{"compound": "Mn3InO6", "space_group": "R3m", "system": "(0001) facet, from the bulk band edges", "method": "ML-hybrid DFT (HSE06)", "ionisation energy [eV]": 5.65}
{"compound": "Hf8ZrN6", "space_group": "R-3", "method": "ML-DFT (r2SCAN)", "ρ(300 K) [μΩ-cm]": 49}
{"compound": "MgZnSeS", "space_group": "P3m1", "system": "Mg vacancy, in the growth that favours it most", "method": "ML-r2SCAN with HSE06 band edges", "remark": "further charges may be stable", "formation energy with the Fermi level at midgap [eV]": 1.59}
{"compound": "Al0.125Ga0.875As0.8125P0.1875/In0.75Al0.25P interface on a (001) GaP substrate", "method": "ML-HSE06 + SOC", "remark": "this method failed a lab check", "valence-band edge of the first layer above that of the second layer [eV]": 0.35}
{"compound": "In0.6875Al0.3125As/Al0.5625Ga0.4375As0.375Sb0.625 interface on a (001) InP substrate", "method": "ML-HSE06 + SOC", "remark": "this method failed a lab check", "conduction-band edge of the second layer above that of the first layer [eV]": 0.80}
{"compound": "CaCd7Be8O16", "space_group": "I-4", "system": "neutral O vacancy, O-rich", "method": "ML-DFT (r2SCAN)", "formation energy [eV]": 4.17}
{"compound": "Mg3CdGaAsSe4", "space_group": "P21/m", "method": "ML-hybrid DFT (HSE06)", "ion-clamped dielectric constant": 5.84}
{"compound": "Pm-3m MgAu (110)/I4/mcm Ta5Ge3 (110) interface", "method": "ML-r2SCAN+rVV10", "remark": "this method failed a lab check", "interface separation energy [J m⁻²]": 2.77}
{"compound": "Sr0.5Pb0.5SnO3/Ba0.5Sr0.5Zr0.75Sn0.25O3 interface on a (001) PrScO3 substrate", "method": "an ML model of a dielectric-dependent hybrid + SOC", "remark": "this method failed a lab check", "valence-band edge of the first layer above that of the second layer [eV]": 1.04}
{"compound": "Ba3ZnRuO6", "space_group": "R-3c", "system": "at 300 K", "method": "ML-DFT (r2SCAN)", "lattice thermal conductivity κ_pure of isotopically pure material [W/(m K)]": 2.34}
{"compound": "NiRhCrGa", "space_group": "I-4m2", "method": "ML-DFT (r2SCAN)", "estimated band gap [eV]": 0.00}
{"compound": "Na3P2Pb2O7F5", "space_group": "P-1", "method": "ML-PBEsol+U", "ion-clamped dielectric constant": 2.85}
{"compound": "Ta (110)–LiAlO2 (100) interface", "method": "ML-r2SCAN+rVV10 with HSE06 band edges", "φ_Bn [eV]": 1.99}
{"compound": "Ga (010)–BaWO4 (101) interface", "method": "ML-r2SCAN+rVV10 with HSE06 band edges", "φ_Bn [eV]": 2.83}
{"compound": "(BrH4)2H2P2O6", "space_group": "Pccn", "method": "ML-hybrid DFT (HSE06)", "estimated band gap [eV]": 6.23}
{"compound": "Bi3Sb3Pd14Au18", "space_group": "F-43m", "method": "ML-DFT (r2SCAN)", "plasma frequency [eV]": 3.37}
{"compound": "Ti2Pd3Ag", "space_group": "P4/mmm", "method": "ML-DFT (PBEsol)", "incompressibility [GPa]": 165}
{"compound": "Mn8Sc5", "space_group": "Pnma", "system": "(001) facet", "method": "ML-RPBE", "E_ad of H using RPBE [eV]": -0.77}
{"compound": "La2Cu2In", "space_group": "P-3", "system": "(0001) facet", "method": "ML-r2SCAN+rVV10", "work function Φ [eV]": 2.72}
{"compound": "R-3m Pt2Te3 (0001)/Fm-3m SrO (100) interface", "method": "ML-r2SCAN+rVV10", "remark": "this method failed a lab check", "interface separation energy [J m⁻²]": 0.41}
{"compound": "film of Hf3Ru on a-SiO2", "method": "ML-DFT (r2SCAN)", "remark": "a learned potential made the glass", "unrelaxed W_ad [J m⁻²]": 2.89}
{"compound": "GdAl18B5N24", "space_group": "P1", "system": "(001) surface", "method": "ML-DFT (r2SCAN)", "specific surface energy [J m⁻²]": 1.72}
{"compound": "Na3Mn2F4", "space_group": "P-3m1", "system": "(0001) facet", "method": "ML-DFT (r2SCAN)", "specific surface energy [J m⁻²]": 0.35}
{"compound": "interface between LaPt2 and InGaAs2 (110)", "method": "ML-DFT (r2SCAN)", "energy per unit interface area [J m⁻²]": 0.18}
{"compound": "a-Lu2O3 on InGaP2", "method": "ML-r2SCAN with hybrid band edges", "remark": "a learned potential made the glass; this method failed a lab check", "conduction band discontinuity (insulator minus the semiconductor) [eV]": 1.65}
{"compound": "RaSiN2", "space_group": "I-42d", "method": "ML-DFT (r2SCAN)", "incompressibility [GPa]": 121}
{"compound": "Y2BeO4", "space_group": "C2/m", "method": "ML-r2SCANh", "ion-clamped dielectric constant": 3.48}
{"compound": "In0.75Ga0.25As/In0.6875Ga0.3125As0.3125P0.6875 interface on a (001) InP substrate", "method": "ML-HSE06 + SOC", "remark": "this method failed a lab check", "conduction-band edge of the second layer above that of the first layer [eV]": 0.35}
{"compound": "bilayer NbOsS4", "method": "ML-r2SCAN+rVV10", "remark": "this method failed a lab check", "separation work [J m⁻²]": 0.370}
{"compound": "La6Sc2NiTeSe14", "space_group": "P-1", "method": "ML-r2SCAN+rVV10", "effective mass of a hole (m*_h) [m0]": 1.76}
{"compound": "non-crystalline Se-Sb-Ta-As (31 at.% Sb, 14 at.% Ta and 13 at.% As, balance Se)", "method": "ML-DFT (r2SCAN)", "remark": "a learned potential made the glass", "static relative permittivity": 25.4}
{"compound": "P-6m2 ZrTe(10-10) on I4/mcm KN3(001)", "method": "ML-r2SCAN+rVV10 with HSE06 band edges", "remark": "this method failed a lab check", "φ_Bn [eV]": 3.55}